Estimates from a network trained on simulations for real and hypothetical materials

| formula | space group | system | method | ionization potential [eV] |
|---|---|---|---|---|
| AlBiO3 (310) | Cmc21 | - | ML-r2SCAN | 6.17 |
| Sb3O6N (100) | Pa-3 | - | ML-r2SCAN | 6.42 |
| Sb2GeS4 (0001) | R-3m | - | ML-r2SCAN+rVV10 | 5.81 |
| Ga2ZnP2S (010) | Cmc21 | - | ML-r2SCAN+rVV10 | 5.65 |
| MgSnAs2 | I-42d | (110) surface | ML-r2SCAN | 5.45 |
| In2SeS5 (101) | Pmmn | - | ML-r2SCAN+rVV10 | 5.89 |
| Al2PbO5 (111) | Cmcm | - | ML-r2SCAN | 6.81 |
| CoZnGeO4 (013) | Cmcm | - | ML-r2SCAN | 5.57 |
| C34H28CoN4O10 (212) | P-1 | - | ML-r2SCAN+rVV10 | 4.73 |
| FeAgCl3 (12-32) | R-3 | - | ML-r2SCAN+rVV10 | 5.46 |
| InZn2CsO4 (0001) | R-3m | - | ML-r2SCAN | 1.57 |
| TiZnLiPN4 (010) | Pc | - | ML-r2SCAN | 4.73 |